Surrogate-model predictions

C2/c Ta6S(001) on Pca21 HfO2(110) by ML-estimated r2SCAN+rVV10 (remark: this method failed a lab check: work of separation) -> work of separation per unit area 2.65 J/m²
F-43m BeSe(110) on Ima2 Ba2In2O5(100) by ML-estimated r2SCAN+rVV10 -> work of separation per unit area 1.45 J/m²
Pm-3m HoMg(100) grown on R-3c LaAlO3(01-12) by ML-estimated r2SCAN+rVV10 (remark: this method failed a lab check: work of separation) -> work of separation per unit area 2.2 J/m²
Fm-3m BaS(100) grown on P-3m1 SrZn2P2(10-11) by ML-estimated r2SCAN+rVV10 -> work of separation per unit area 0.47 J/m²
Cmcm TiSi2(001) grown on Cmcm BaPdS2(110) by ML-estimated r2SCAN+rVV10 (remark: this method failed a lab check: work of separation) -> work of separation per unit area 0.74 J/m²
P63/mmc Ti2GaN(0001) grown on P42/mnm CoGa3(111) by ML-estimated r2SCAN+rVV10 -> work of separation per unit area 4.05 J/m²
Pnnm CrB4(101) on I4mm BaSrTi2O6(110) [perovskite (100)] by ML-estimated r2SCAN+rVV10 (remark: this method failed a lab check: work of separation) -> work of separation per unit area 1.88 J/m²
P63/mmc Ho(10-11) on P63/mmc VP(10-10) by ML-estimated r2SCAN+rVV10 -> work of separation per unit area 3.32 J/m²
Pm-3m Sc3InN(110) grown on F-43m SiC(100) by ML-estimated r2SCAN+rVV10 (remark: this method failed a lab check: work of separation) -> work of separation per unit area 4.07 J/m²
Fm-3m CaO(100) grown on Fd-3m C(100) by ML-estimated r2SCAN+rVV10 -> work of separation per unit area 1.79 J/m²
Fm-3m RbBr(100) grown on Fm-3m MgO(100) by ML-estimated r2SCAN+rVV10 -> work of separation per unit area 0.26 J/m²
Pnnm CrB4(101) grown on F-43m GaAs(100) by ML-estimated r2SCAN+rVV10 (remark: this method failed a lab check: work of separation) -> work of separation per unit area 1.88 J/m²
R-3m NaLuS2(10-14) on P-43m Cu3NbS4(100) by ML-estimated r2SCAN+rVV10 -> work of separation per unit area 0.93 J/m²
Pbca PdS2(001) grown on Pnma LaLuO3(100) by ML-estimated r2SCAN+rVV10 -> work of separation per unit area 0.59 J/m²
Pa-3 CuS2(100) grown on I-42d ZnSnP2(100) by ML-estimated r2SCAN+rVV10 (remark: this method failed a lab check: work of separation) -> work of separation per unit area 0.66 J/m²
P-31m Ta2N(11-2-1) grown on F-43m TiPtGe(110) by ML-estimated r2SCAN+rVV10 (remark: this method failed a lab check: work of separation) -> work of separation per unit area 3.5 J/m²
P63/mmc Ti3SiC2(0001) grown on P4/nbm BaAl2Te4(100) by ML-estimated r2SCAN+rVV10 (remark: this method failed a lab check: work of separation) -> work of separation per unit area 2.19 J/m²
R32 Ni3S2(10-11) grown on P63/mmc Ti2AlN(0001) by ML-estimated r2SCAN+rVV10 -> work of separation per unit area 3.79 J/m²
Pm-3m LaZn(110) grown on P-31c Ti6O(10-10) by ML-estimated r2SCAN+rVV10 -> work of separation per unit area 2.6 J/m²
Y(0001) coating on Ta-terminated ε-Fe2N-structured Ta2N(10−11) by ML-estimated r2SCAN+rVV10 (remark: this method has passed no lab check, and failed one on pairs that react) -> interface separation energy 3.55 J/m²
RuAl(110) coating on Ti-terminated orthorhombic perovskite-structured CaTiO3(010) by ML-estimated r2SCAN+rVV10 (remark: this method failed a lab check: a work of adhesion's change between two substrates) -> interface separation energy 1.75 J/m²
Nb(110) on Sb2O3(100) (valentinite structure) by ML-estimated r2SCAN+rVV10 (remark: this method failed a lab check: a work of adhesion's change between two substrates) -> interface separation energy 0.81 J/m²
Im-3m Fe(110) grown on P4132 Nb3Al2C(100) by ML-estimated r2SCAN+rVV10 -> work of separation per unit area 4.09 J/m²
P213 PtAl(110) grown on Pnma FeB(110) by ML-estimated r2SCAN+rVV10 -> work of separation per unit area 2.74 J/m²
P6/mmm TaB2(10-12) grown on Fm-3m CsH(100) by ML-estimated r2SCAN+rVV10 (remark: this method failed a lab check: work of separation) -> work of separation per unit area 1.36 J/m²
I41/amd ScPO4(110) grown on P42/mnm ZnF2(101) by ML-estimated r2SCAN+rVV10 -> work of separation per unit area 1.21 J/m²
P6/mmm TaB2(10-11) grown on I4/mmm SrGa4(103) by ML-estimated r2SCAN+rVV10 -> work of separation per unit area 1.73 J/m²
Fd-3m LaPt2(110) grown on F-43m ZnS(110) by ML-estimated r2SCAN+rVV10 (remark: this method failed a lab check: work of separation) -> work of separation per unit area 1.67 J/m²
Fm-3m LuS(100) on Fd-3m La2Zr2O7(110) by ML-estimated r2SCAN+rVV10 (remark: this method failed a lab check: work of separation) -> work of separation per unit area 1.13 J/m²
I4/mmm In(110) grown on Fm-3m Co2MnSi(111) by ML-estimated r2SCAN+rVV10 -> work of separation per unit area 2.87 J/m²
Pm-3m FeCo(110) on C2/m NbTe2(20-1) by ML-estimated r2SCAN+rVV10 -> work of separation per unit area 1.53 J/m²
I-4 Zr3Te(110) grown on Pm-3m KZnF3(110) by ML-estimated r2SCAN+rVV10 (remark: this method failed a lab check: work of separation) -> work of separation per unit area 2.15 J/m²